Estimates, from a fitted model

# ML-estimated fundamental gap [eV]; ML-estimated enthalpy of formation [eV/atom]; ML-estimated Debye temperature [K]; ML-estimated shear modulus [GPa]; ML-estimated linear thermal expansion coefficient [×10⁻⁶ K⁻¹]
W₀.₆₁Te₀.₃₉O₃ (P2₁/c) | 3.0, -1.74, 409, 73, 8.8
InSb0.9Bi0.1 | 0.10, -0.13, 197, 21.0, 5.9
In₀.₂₁B₀.₇₉N | 4.0, -0.85, 812, 128, 4.7
Zn₀.₂Ni₀.₈Pb₂O₅ | 1.6, -1.06, 296, 45.9, 9.1
Cu2Sn(AsSe3)2 | 1.0, -0.26, 200, 16.9, 13.0
Cu₂Ge₂MnOSe₆ (P-42₁m) | 1.6, -0.54, 205, 17.1, 10.4
Ag₃CsTe₅Tm₂ | 1.3, -0.96, 159, 17.2, 18.0
BaS₄Sc₂ | 2.4, -2.31, 344, 37.8, 12.2
PSbSr₂Zn | 1.0, -0.96, 257, 25.7, 13.9
Al0.5Fe0.5N | 1.4, -0.86, 630, 81, 6.0
Ag₂S₆Si₂Zn | 3.1, -0.70, 271, 20.4, 9.6
AlLa₃S₆ | 2.8, -2.21, 289, 29.9, 12.8
CdH₂ | 3.4, 0.17, 243, 14.5, 25.0
Ba5CdAl6Se4.5Te10.5 | 2.3, -1.29, 175, 15.6, 14.7
Mg₂.₉₉Cu₀.₀₁Sb₂ | 0.9, -0.48, 228, 15.5, 22.3
CuNiC₄N₃.₉₇O₀.₀₃ | 2.6, 0.31, 253, 10.6, 9.6
Cs2RbYI6 | 3.9, -1.74, 103, 5.4, 35.4
K₀.₀₁Rb₂.₉₉O | 1.8, -0.85, 99.4, 2.48, 44.4
BrClSr | 6.7, -2.71, 213, 15.4, 27.3
H7CsTe4O16 | 3.6, -1.17, 306, 24.5, 18.1
K₄S₁₆Sn₇ | 2.1, -0.80, 210, 13.8, 19.9
Ag₆ClPSe₅ | 1.6, -0.24, 147, 10.5, 19.4
AlDy₃S₆ | 2.9, -2.10, 295, 33.8, 10.9
NaNb2TaSe10 | 0.8, -0.78, 196, 18.8, 15.6